A fitted model's guesses for real and hypothetical materials (not simulated directly).

1. Cu2TiIr (Fm-3m, No. 225): ML-r²SCAN hydrostatic bulk modulus 202 GPa
2. CdH10Np8O12 (P-1, No. 2): ML-r²SCAN+rVV10 hydrostatic bulk modulus 98 GPa
3. C24H14S4 (P-1, No. 2): ML-r²SCAN+rVV10 hydrostatic bulk modulus 11 GPa
4. Mg2Mo3O8 (P-1, No. 2): ML-r²SCAN+U hydrostatic bulk modulus 149 GPa
5. MgCd2ZnTe4 (R-3): ML-r²SCAN hydrostatic bulk modulus 40 GPa
6. Y2Au4GeHf (P-3m1, No. 164): ML-r²SCAN hydrostatic bulk modulus 116 GPa
7. MgTiSi4 (P63, No. 173): ML-r²SCAN hydrostatic bulk modulus 99 GPa
8. Ba3Cu3Zn8 (Immm): ML-r²SCAN hydrostatic bulk modulus 40 GPa
9. K3Ti2F9 (P21, No. 4): ML-r²SCAN+U+rVV10 hydrostatic bulk modulus 31 GPa
10. Pd2SiBi (Pbca, No. 61): ML-r²SCAN hydrostatic bulk modulus 104 GPa
11. As4CaGa5 (P4/mmm, No. 123): ML-r²SCAN hydrostatic bulk modulus 63 GPa
12. Li7Pd3 (P63mc, No. 186): ML-r²SCAN hydrostatic bulk modulus 42 GPa